ML estimates.

Cd₂Al₂O₅ in Ima2 | ML-r2SCAN meta-GGA (remark: without LO-TO splitting) | ω_max(Γ) 807 cm⁻¹
barium tungstate in C2/m | ML-HSE06 hybrid DFT (remark: without LO-TO splitting) | ω_max(Γ) 984 cm⁻¹
Bi₂SnO₅ in Cmcm | ML-PBE0 (remark: without LO-TO splitting) | ω_max(Γ) 696 cm⁻¹
In₂HfGeTe₆ in C2/m | ML-r2SCAN+rVV10 (remark: without LO-TO splitting) | ω_max(Γ) 185 cm⁻¹
Mg3IrO6 in R-3 | ML-r2SCAN meta-GGA (remark: without LO-TO splitting) | ω_max(Γ) 768 cm⁻¹
Ba₂Sr₆P₆Pd₃O₂₆ in P2₁ | ML-r2SCAN meta-GGA (remark: without LO-TO splitting) | ω_max(Γ) 1152 cm⁻¹
LaLu₃Bi₈O₁₈ in C2/c | ML-r2SCAN meta-GGA (remark: without LO-TO splitting) | ω_max(Γ) 638 cm⁻¹
Ba3Ni3PdO8 in Ibam | ML-r2SCAN+U (remark: without LO-TO splitting) | ω_max(Γ) 616 cm⁻¹